None of the values below was calculated or measured; each is a machine-learned estimate of what the named method would yield. Some random noise has been added.

The entry for Se on the Si sublattice at the interface between Ni2B (relaxed from COD 1511265) and Si(111) (remark: an idealized interface) records the ML-predicted r2SCAN energy of segregation (dopant at the optimal interface site minus dopant in the semiconductor) as -1.7 eV.
The table lists the ML-predicted HSE06 binding energy (drop in energy from two distant neutral defects to one neutral pair) for the As-on-Zn substitution immediately neighbouring substitutional Al on the Zn site in ZnSe as 0.8 eV.
Our ML-predicted r2SCAN estimate of the interfacial work of separation (both surfaces relaxed, impurity retained by the one that binds it more strongly) for the interface between Os(0001) and ZnO(10-10) (wurtzite structure) containing O at an areal density of 11.9 nm^-2 (remark: not checked against measurements) is 0.4 J/m2.
ML-predicted HSE06 puts the binding energy (energy released when two neutral defects form a neutral pair) for one C atom in place of a host Ge atom and a single N atom replacing Ge on neighbouring sites in germanium at about 0.2 eV.
For reference, the ML-predicted r2SCAN+rVV10 relaxed work of separation (cost per unit area of detaching the film, with the impurity on the more favourable face) for the Pt3Sn(111)/litharge-type PbO(001) boundary decorated with Cl at 7.6 atoms per nm² (remark: this method failed a lab check: a work of adhesion's change between two substrates) is 0.7 J/m2.
System: Sb substituting for O as a nearest neighbour of Te at a site normally held by O in ZrSiO4; functional: ML-predicted HSE06; neutral binding energy (referenced to the two isolated neutral defects, positive if pairing is favoured): 2.0 eV.
The interfacial work of separation (both surfaces relaxed, impurity retained by the one that binds it more strongly) obtained with ML-predicted r2SCAN for Ta(110) deposited over 2.2 atoms of O per square nanometre on molybdenum disilicide-type MoSi2(001) (remark: not checked against measurements) is about 2.7 J/m².
The entry for a defect pair in TiO2 (I41/amd) with H at a site normally held by O next to an interstitial Co atom (remark: all defects neutral) records the ML-predicted HSE06 binding energy as 1.9 eV.
Using ML-predicted r2SCAN, we find that the segregation energy (energy change on moving the dopant from inside the semiconductor to its most stable interface site) for a single Cu interstitial at the interface that SiGe(110) forms with C49-TiSi2 (C49) (remark: an idealized interface) is -1.5 eV.
The ML-predicted HSE06 value of the binding energy (cost of moving the two defects far apart, all species neutral) for one N atom in an interstitial position next to an extra S atom between lattice sites in Si3N4 (P63/m) is 3.40 eV.
